Q: What does ML-r²SCAN+rVV10 give for ZrO$_2$ (001) (tetragonal zirconia type) covered by Bi (0001) (remark: this method failed a lab check)?
A: The Young contact angle θ$_Y$ is 81 deg.

Q: What does ML-r²SCAN+rVV10 give for Al$_2$O$_3$ (11−20) (corundum type) covered by Ca (001) (remark: this method failed a lab check)?
A: The Young contact angle θ$_Y$ is 6 deg.

Task: estimate the ML-r²SCAN+rVV10 result for orthorhombic perovskite-structured CaTiO$_3$ (100) covered by Os (0001) (remark: this method failed a lab check).
Answer: Young contact angle θ$_Y$ 130 deg

Task: estimate the ML-r²SCAN+rVV10 result for Co(0001) on Mo-ended SrMoO3(001) (cubic perovskite structure) (remark: this method failed a lab check).
Answer: Young contact angle θ$_Y$ 95 deg

Task: estimate the ML-r²SCAN+rVV10 result for rock salt-structured TaC (001) covered by Os (0001) (remark: this method failed a lab check).
Answer: Young contact angle θ$_Y$ 88 deg

Q: What does ML-r²SCAN+rVV10 give for Co2Si-structured Ni$_2$Si (210) covered by Pt$_3$Sn (111) (remark: this method failed a lab check)?
A: The Young contact angle θ$_Y$ is 17 deg.

Q: What does ML-r²SCAN+rVV10 give for Hf(0001) on C(111) (diamond structure) (remark: this method failed a lab check)?
A: The Young contact angle θ$_Y$ is 64 deg.

Q: What does ML-r²SCAN+rVV10 give for ilmenite-structured MgTiO$_3$ (10−14) covered by Nb (110) (remark: this method failed a lab check)?
A: The Young contact angle θ$_Y$ is 104 deg.

Q: What does ML-r²SCAN+rVV10 give for Ta-terminated CuAl2-structured Ta$_2$B (001) covered by Co (0001) (remark: this method failed a lab check)?
A: The Young contact angle θ$_Y$ is 14 deg.

Q: What does ML-r²SCAN+rVV10 give for Pd(001) on MgO(001) (rock salt structure) (remark: this method failed a lab check)?
A: The Young contact angle θ$_Y$ is 119 deg.

Q: What does ML-r²SCAN+rVV10 give for K(110) on NbB(111) (CrB structure) (remark: this method failed a lab check)?
A: The Young contact angle θ$_Y$ is 0 deg.

Q: What does ML-r²SCAN+rVV10 give for FeB-structured ZrSi (210) covered by Sr (001) (remark: this method failed a lab check)?
A: The Young contact angle θ$_Y$ is 0 deg.

Q: What does ML-r²SCAN+rVV10 give for ThH2-structured Pt$_2$Si (101) covered by CuPd (110) (remark: this method failed a lab check)?
A: The Young contact angle θ$_Y$ is 57 deg.

Q: What does ML-r²SCAN+rVV10 give for ZrO$_2$ (001) (baddeleyite type) covered by Al$_3$Sc (111) (remark: this method failed a lab check)?
A: The Young contact angle θ$_Y$ is 94 deg.

Task: estimate the ML-r²SCAN+rVV10 result for Hf-terminated orthorhombic perovskite-structured SrHfO$_3$ (101) covered by Bi (0001) (remark: this method failed a lab check).
Answer: Young contact angle θ$_Y$ 62 deg

Task: estimate the ML-r²SCAN+rVV10 result for TiAl-terminated antiperovskite-structured Ti$_3$AlC (111) covered by Bi (0001) (remark: this method failed a lab check).
Answer: Young contact angle θ$_Y$ 0 deg

Task: estimate the ML-r²SCAN+rVV10 result for TaN-terminated TaN (0001) (ε-TaN type) covered by AgMg (110) (remark: this method failed a lab check).
Answer: Young contact angle θ$_Y$ 20 deg

Q: What does ML-r²SCAN+rVV10 give for orthorhombic perovskite-structured CaSnO$_3$ (001) covered by Sc (0001) (remark: this method failed a lab check)?
A: The Young contact angle θ$_Y$ is 3 deg.

Task: estimate the ML-r²SCAN+rVV10 result for FeB-structured TiSi (110) covered by RuAl (110) (remark: this method failed a lab check).
Answer: Young contact angle θ$_Y$ 70 deg

Task: estimate the ML-r²SCAN+rVV10 result for bismite-structured Bi$_2$O$_3$ (−101) covered by Sn (100) (remark: this method failed a lab check).
Answer: Young contact angle θ$_Y$ 98 deg

Task: estimate the ML-r²SCAN+rVV10 result for Hf-terminated orthorhombic perovskite-structured SrHfO$_3$ (010) covered by CuZn (110) (remark: this method failed a lab check).
Answer: Young contact angle θ$_Y$ 110 deg

Task: estimate the ML-r²SCAN+rVV10 result for FeB-structured TiSi (110) covered by Pt (111) (remark: this method failed a lab check).
Answer: Young contact angle θ$_Y$ 4 deg

Q: What does ML-r²SCAN+rVV10 give for rock salt-structured TaC (001) covered by Ni (001) (remark: this method failed a lab check)?
A: The Young contact angle θ$_Y$ is 77 deg.

Q: What does ML-r²SCAN+rVV10 give for anti-rutile-structured Ti$_2$N (101) covered by CuPd (110) (remark: this method failed a lab check)?
A: The Young contact angle θ$_Y$ is 43 deg.